Machine-learning estimates, not calculations

| formula | symmetry | system | functional | remark | transition level above valence band (+6/+4) [eV] |
|---|---|---|---|---|---|
| monoclinic HfO₂ | P2₁/c, monoclinic | complex formed by Cd at the Hf position and Si at the O position (Cd(Hf)–Si(O)) | surrogate HSE | shallow levels aren't counted | 0.21 |